Rough figures, taken from calculations and perturbed at random

Formula	System	Theory	Remark	Thermodynamic charge transition level (-2/-3) from the valence band [eV]
monoclinic HfO2	Si on Hf's site next to Y on Hf's site	approximate HSE06	some electrons of Si_Hf–Y_Hf(-2) may be the host's own; some electrons of Si_Hf–Y_Hf(-3) may be the host's own	5.34